* R-3c CaCO3(10-14) on Pnma ThS2(100): ML-r2SCAN+rVV10 with HSE06 band edges valence offset (film less substrate) -1.87 eV
* La2NiPd3Ga2 (P3m1): ML-r2SCAN formation energy -0.77 eV/atom
* TlGaTe2 (I4/mcm): ML-r2SCAN electronic permittivity by r2SCAN 11.4
* SnBeAg2Te4 (I-4, No. 82), calculated at 300 K: ML-r2SCAN+rVV10 isotopically pure lattice thermal conductivity 1.62 W/(m K)
* P-4m2 CdZnTe2(100) [zincblende (110)] covered by F-43m copper(I) bromide (110), lattice match 2: ML-r2SCAN+rVV10 with HSE06 band edges valence offset (film less substrate) -0.18 eV
* BeTi4MgCa2O12 (P-1, No. 2): ML-HSE06 predicted band gap 4.79 eV
* MgRb2Te2 (Ibam, No. 72), (100) slab: ML-r2SCAN+rVV10 surface energy 0.26 J/m2
* CuH42C18Br2N16 (P-1, No. 2): ML-r2SCAN shear modulus 5.4 GPa
* CoInB2O6 (Imm2, No. 44): ML-HSE06 predicted band gap 3.20 eV
* CuZn/a-Al2O3, with 2 interfacial O atoms per nm²: ML-r2SCAN (remark: a learned potential made the glass; this method failed a lab check) effective work function 4.58 eV
* Au with Ir in solid solution (900 K): ML-r2SCAN free energy of segregation to grain boundaries -0.06 eV
* ZnCd4S5 (I-4, No. 82), (210) slab: ML-r2SCAN surface energy 0.54 J/m2
* Pm-3m lanthanum hexaboride (111) deposited on Fm-3m rubidium telluride (111): ML-r2SCAN+rVV10 with HSE06 band edges (remark: this method failed a lab check) electron barrier 0.96 eV
* La3Ir on amorphous HfSiO4: ML-r2SCAN (remark: a learned potential made the glass) unrelaxed work of separation 2.45 J/m²
* Cu3Au(111) bonded to Co-terminated cobalt monosilicide (111): ML-r2SCAN+rVV10 (remark: this method failed a lab check) work of separation 2.91 J/m²
* Ga6Ca4O12Te (P2_1, No. 4): ML-r2SCAN (remark: without LO-TO splitting) highest zone-center phonon frequency 783 cm-1
* Ba3Sr5Ge4 (Pm, No. 6): ML-r2SCAN static dielectric constant 30.3
* P3F14 (P21/c): ML-r2SCAN+rVV10 shear modulus 5.4 GPa
* Cu (Fm-3m), dilute W solute: ML-r2SCAN heat of solution from its element 2.58 eV
* Na2Mn3P4O12F4 (P21/c): ML-r2SCAN (remark: without LO-TO splitting) highest zone-center phonon frequency 1212 cm-1
* LaAl0.75Ga0.25O3/SrSnO3 on NdGaO3(001): an ML model of a dielectric-dependent hybrid + spin-orbit coupling (remark: this method failed a lab check) hole barrier from the first layer into the second 0.70 eV
* GeRh2Bi3 (P6_3/mmc, No. 194), (0001) slab: ML-RPBE adsorption energy of N by RPBE 1.74 eV
* Al2SrS4 (Fddd, No. 70), Eu incorporated on the Sr sublattice: ML-HSE06 (remark: further charges may be stable) transition level above valence band (+1/0) 0.84 eV
* CdTlCl3 (Pnma, No. 62): ML-r2SCAN and r2SCAN+rVV10 static dielectric constant 13.0